Properties predicted by machine learning for known or invented materials (not first-principles results).

At the ML-r²SCAN+rVV10 with HSE06 band edges level, γ-Bi$_{2}$MoO$_{6}$ (110) with a rhombohedral Bi (0001) overlayer (remark: this method failed a lab check) shows a Schottky barrier Φ$_{n}$ of 0.33 eV. At the ML-r²SCAN+rVV10 with HSE06 band edges level, cubic BaSnO$_{3}$ (100) with a cubic RuAl (100) overlayer (remark: this method failed a lab check) shows a Schottky barrier Φ$_{n}$ of -0.22 eV. According to ML-r²SCAN+rVV10 with HSE06 band edges, rock-salt MgO (100) with a cubic ZrB$_{12}$ (110) overlayer (remark: this method failed a lab check) has a Schottky barrier Φ$_{n}$ of 2.72 eV. According to ML-r²SCAN+rVV10 with HSE06 band edges, tetragonal ZrO$_{2}$ (001) with an orthorhombic YGe (001) overlayer, coincidence cell 2 (remark: this method failed a lab check) has a Schottky barrier Φ$_{n}$ of 0.90 eV. According to ML-r²SCAN+rVV10 with HSE06 band edges, Fm-3m Rh2P(111) on P21/c Ba3As14(010) (remark: this method failed a lab check) has a Schottky barrier Φ$_{n}$ of 0.93 eV. At the ML-r²SCAN+rVV10 with HSE06 band edges level, defect chalcopyrite ZnAl$_{2}$Se$_{4}$ (001) with a hexagonal ScB$_{2}$ (0001) overlayer (remark: this method failed a lab check) shows a Schottky barrier Φ$_{n}$ of 1.07 eV. According to ML-r²SCAN+rVV10 with HSE06 band edges, hexagonal SrIn$_{2}$P$_{2}$ (0001) with a 413 MAX phase AlTi$_{4}$N$_{3}$ (0001) overlayer (remark: this method failed a lab check) has a Schottky barrier Φ$_{n}$ of 0.94 eV. At the ML-r²SCAN+rVV10 with HSE06 band edges level, Fm-3m Pt(111) on R-3 NiTiO3(0001) (remark: this method failed a lab check) shows a Schottky barrier Φ$_{n}$ of 2.06 eV.